Machine-learning estimates for materials that may not exist (not simulated directly).

Q: What does ML-DFT-r2SCAN give for Al2RuO6 [P-31m]?
A: The predicted energy gap is 0.00 eV.

Q: What does ML-DFT-HSE06 give for the (10-10) surface of NaLa3SiS7 [P63] (from the bulk band edges)?
A: The ionization potential (IP) is 5.55 eV.

Q: What does ML-DFT-r2SCAN give for orthorhombic Ga6Mn2Sc3 [Pnma]?
A: The plasma energy ħω_p is 1.72 eV.

Q: What does ML-DFT-r2SCAN give for a-HfO2 with a crystalline Pd3TaC4 overlayer (remark: a learned potential made the glass; this method failed a lab check)?
A: The gate electrode EWF is 4.37 eV.